Values estimated by a neural network (not first-principles results)

formula	symmetry	system	theory	remark	result
glassy 53.4La2O3-19Al2O3-27.6PbO (mol%)	-	-	ML-r2SCAN with HSE06's shift	a learned potential made the glass; this method failed a lab check	estimated E_Tauc 3.55 eV
monoclinic Ba2CdTeO6	#13	antisite cadmium on the barium sublattice (CdBa)	ML-HSE06	further charges may be stable	(0/+) level relative to the valence band maximum 0.43 eV